None of the values below was calculated or measured; each is a machine-learned estimate of what the named method would yield. Some random noise has been added.

Question: For a defect pair of a silicon dopant on a hafnium site and a tellurium dopant on an oxygen site (Si_Hf–Te_O) in monoclinic HfO2 (No. 14), what is the pairing energy (positive means attraction) for neutral defects in ML-predicted HSE06? Answer: about 2.6 eV.
Note on vanadium on a lattice site next to silver in an interstitial position in germanium: binding energy E<sub>b</sub> (neutral defects, positive if bound) with ML-predicted HSE06 is 1.2 eV.
System: an interstitial Mo atom where VGe2 meets Si(111) (remark: an idealized interface); functional: ML-predicted r2SCAN; segregation energy per atom (most stable interface position minus a position inside the semiconductor): -2.39 eV.
Within the ML-predicted r2SCAN approximation, the work of separation (relaxed separated slabs minus the joined interface, per unit area, with the impurity on its preferred side) for a film of Cr(110) on N-terminated Ti3AlN(001) with H at a dose of 7.9e14 cm^-2 at the interface (remark: not checked against measurements) takes the value 2.9 J m⁻².
For S occupying one Si site at the buried interface of PdGa5-covered Si(001) (remark: an idealized interface), we find the ML-predicted r2SCAN segregation energy per atom (most stable interface position minus a position inside the semiconductor) to be -2.9 eV.
The predicted work of separation after relaxation for an overlayer of AgMg(110) on LaScO3(100) with an amount of H equivalent to 1/2 ML at the buried interface (remark: this method failed a lab check: a work of adhesion's change between two substrates), using ML-predicted r2SCAN+rVV10, is 1.21 J m⁻².
We report the ML-predicted r2SCAN bulk-to-interface segregation energy for a substitutional Ge atom where LaZn meets Si(001) (remark: an idealized interface) as -0.2 eV.
